Neural-network predictions for materials that may not exist.

We ran ML-DFT-r2SCAN on Sc5Al3 (space group P63/mcm) and found that its rms electron group velocity at E_F is 1.67 ×10⁵ m/s. We ran ML-r2SCAN+U shifted to the HSE06 gap on Rb3FeAgPdCl6F5 (space group C2) and found that its double refraction for 589 nm light is 0.80. We ran ML-r2SCAN with HSE06's shift on amorphous In72Sb21Se7 oxide (remark: a learned potential made the glass; this method failed a lab check) and found that its refractive index at a wavelength of 633 nm is 2.089. We ran ML-r2SCAN+rVV10 on RhGeSe3 (space group P21/m) and found that its Im(ε) at 633 nm is 17.7.